1. tetragonal calcium dicarbide (space group I4/mmm), P(C) defect: ML-r²SCAN with HSE06 band edges (remark: further charges may be stable) trap level Et − Ev (0/+1) 2.4 eV
2. triclinic ordered Ba₀.₁₂₅Sr₀.₈₇₅Ag₂Te₁.₇₅S₀.₂₅ (-113) (space group P-1): ML-r²SCAN+rVV10 ionization potential 4.7 eV
3. C11H9F2NO3 (space group P21): ML-r²SCAN+rVV10 estimated band gap 3.5 eV
4. a-GeAsSe (atomic ratio Ge:As:Se = 10:41:49): ML-DFT (r2SCAN) (remark: a learned potential made the glass) DC dielectric constant 11
5. hexagonal GeLi₆S₈W (space group P6₃mc): ML-DFT (r2SCAN) hole eff. mass 2.8 m_0
6. orthorhombic Cr₄CuKSe₆Te (space group Imma): ML-r²SCAN+rVV10 estimated band gap 0.0 eV
7. orthorhombic CaO₃Pt (001) (space group Pnma): ML-DFT (r2SCAN) ionization potential 5.5 eV
8. Ga₂AsSb (110) contacted by Pt₃Si: ML-DFT (r2SCAN) specific interface energy γi 0.1 J m⁻²